Estimates, from a fitted model

# ML-estimated enthalpy of formation [eV per atom]; ML-estimated thermal conductivity [W m⁻¹ K⁻¹]; ML-estimated Debye characteristic temperature [K]; ML-estimated highest phonon frequency ω_max [THz]; ML-estimated melting point T_m [K]
Ta<sub>21</sub>Cs<sub>5</sub>Te<sub>23</sub> -0.51, 1.12, 140, 6.42, 1617
Be<sub>2</sub>Ge -0.09, 41.6, 710, 15.3, 1567
PbMoS4 -0.49, 1.54, 190, 15.2, 1068
EuH<sub>3</sub>Na -0.54, 4.12, 350, 29.1, 920
Sr<sub>6</sub>Ge<sub>3</sub>Se<sub>2</sub>S<sub>10</sub> -1.64, 1.06, 260, 12.5, 1461
Co<sub>2</sub>Ga<sub>3</sub> -0.29, 19.3, 420, 8.66, 1191
DyH3 -0.63, 6.5, 430, 45.0, 1400
MnMg 0.01, 17.4, 360, 8.66, 1210